ML-r²SCAN+rVV10 predicts that Fm-3m TaN (100) covered by P2/c ScTaO4 (010) (remark: this method failed a lab check) has a W_sep of 1.87 J/m2. ML-DFT-r2SCAN gives a crystalline Ti3HfC4 gate electrode on amorphous HfO2, interfacial oxygen 2 nm⁻² (remark: a learned potential made the glass; this method failed a lab check) an effective work function of 3.58 eV. ML-r²SCAN+rVV10 predicts that the (0001) facet of HfCa2Se4 (R-3m, No. 166) has a γ_surf of 0.12 J/m2. ML-r²SCAN+rVV10 predicts that the (001) facet of SiSe2 (Pnma, No. 62) has an ionization potential of 5.89 eV. ML-HSE06 + SOC gives the interface of In0.3125Al0.5625Ga0.125As with InAs, coherently strained to (001)-oriented ZnTe (remark: this method failed a lab check) a valence band step from InAs to In0.3125Al0.5625Ga0.125As of -0.11 eV. ML-r²SCAN+rVV10 with HSE06 band edges gives 1L-BiOBr in contact with IrTe2 (remark: this method failed a lab check) a Schottky barrier to the conduction band of 0.17 eV. ML-DFT-r2SCAN gives Fe–Cu–B glass (39 at.% Fe, 14 at.% Cu and 47 at.% B) (remark: a learned potential made the glass; the modulus is about 15% above a fully relaxed glass's) a Young's modulus of 205 GPa. ML-DFT-r2SCAN gives a dilute Rh solute in fcc Zn a ΔH_sol (elemental solute reference) of -1.14 eV. ML-r²SCAN with HSE06 band edges predicts that interstitial O in BiPO4 (C2/c) (remark: further charges may be stable) has a (+/0) donor level above the valence band of 1.04 eV. ML-r²SCAN with HSE06 band edges gives ScAg on AlGaN2(0001) (remark: this method failed a lab check) a Schottky barrier to the conduction band of 1.48 eV. ML-DFT-r2SCAN predicts that the (310) facet of Bi2TiO5 (Cmc21, No. 36) has an ionization potential of 6.82 eV. ML-DFT-r2SCAN predicts that the (2-1-13) facet of Sn8As (R-3, No. 148) has a γ_surf of 0.52 J/m2. ML-DFT-r2SCAN predicts that C2H6N2O2 (P21/c) has a conduction-band effective mass of 3.1 m₀. ML-DFT-r2SCAN predicts that amorphous In0.14Si0.19As0.1Se0.57 (remark: a learned potential made the glass) has a static k value of 10.3. ML-r²SCAN with HSE06 band edges gives a film of NiAl on Ge (111) (remark: this method failed a lab check) a Schottky barrier to the conduction band of 0.56 eV. ML-DFT-HSE06 gives MgIn2SnO6 (R3, No. 146) a predicted band-gap energy of 3.45 eV. ML-DFT-HSE06 gives the (011) surface of PbBr2 (Pnma) (from the bulk band edges) an ionization potential of 7.35 eV. ML-r²SCAN+rVV10 predicts that the neutral francium vacancy in FrGdCdSe3 (Cmcm, No. 63) (Fr-rich) has a ΔE_f of 4.11 eV. ML-DFT-HSE06 predicts that Ca3Ti3AgPbO9F3 (Cm, No. 8) has a predicted band-gap energy of 3.49 eV. ML-r²SCAN, quasi-harmonic to first order predicts that Zr12Cr2Co3B3N4 (R-3, No. 148) has a r²SCAN orientation-averaged coefficient of linear thermal expansion at 300 K of 7.4 ppm/K. ML-DFT-r2SCAN predicts that Mg8HgCa3Te12 (P1, No. 1) has a r2SCAN-calculated ε_inf of 5.49. ML-r²SCAN+rVV10 with HSE06 band edges predicts that Pnma SrZrO3(001) on Pca21 CoAsS(100), fit 2 has a valence band step from CoAsS to SrZrO3 of -2.41 eV. ML-HSE06+D3 predicts that ZrPd3O8 (I-42d, No. 122) has a predicted band-gap energy of 2.28 eV. ML-r²SCAN with HSE06 band edges gives antisite gallium on the aluminum sublattice in GaAl4N5 (Imm2, No. 44) (in the growth that favours it most) (remark: further charges may be stable) an E_form (E_F at midgap) of 0.02 eV.